These calculated values have been blurred a little, so none is exact.

Estimated Eb for (C(O)–Ga(Al))′′ from C(O)′′ + Ga(Al)^{×} (energy released on pairing) for C on O's site next to Ga on Al's site in α-Al2O3 (R-3c) (approximate DFT-r2SCAN): 1.02 eV.
Note that the approximate r2SCAN+rVV10 with HSE06 band edges CBO (top layer − the bottom layer) for a ZrS3/WSi2N4 van der Waals heterostructure is about -1.38 eV.
The short answer is that the approximate PBE0 charge-state transition level (-/2-) referenced to the VBM for the Zn(Sn)-Ga(Sn) associate in rutile SnO2 (P4_2/mnm, tetragonal) (remark: the host may rearrange around Ga_Sn–Zn_Sn(-1)) is about 2.1 eV.
The short answer is that the approximate DFT-HSE06 Eb for neutral pair from neutral constituents (energy released on pairing) for the V(O)-Nb(Ti) associate in rutile (TiO2) (remark: sensitive to the host's soft mode) is -0.1 eV.
Estimated VBO (first layer − the second layer) for the Ga0.625In0.375As/InP0.9375As0.0625 heterojunction, (110) orientation, at the in-plane lattice constant of In0.375Ga0.625As (approximate HSE06 with spin–orbit coupling): about 0.32 eV.
